Neural-network predictions

When AgIn$_{2}$AsTe$_{2}$ (space group I$\bar{4}$m2, #119) is calculated with ML-QSGW, the predicted band gap is 0.74 eV.
We ran ML-r²SCAN on the (010) surface of ZnAl2SiN4 (space group Cm) and found that its IP is 5.48 eV.
When Ba$_{3}$Ga$_{2}$Au$_{4}$Sn$_{2}$ (space group P$\bar{3}$m1, #164) is calculated with ML-r²SCAN, the E$_{form}$ is -0.64 eV per atom.
When NbSb$_{2}$(001) on top of In$_{4}$Se$_{3}$(100), coincidence cell 2 is calculated with ML-r2SCAN+rVV10 with HSE06 band edges (remark: this method failed a lab check), the Schottky barrier height for electrons is 0.05 eV.